Estimates from a network trained on simulations for materials that may not exist.

Calculations on K-doped Ti at 800 K with ML-r2SCAN meta-GGA yield a free energy of segregation to grain boundaries of -0.49 eV.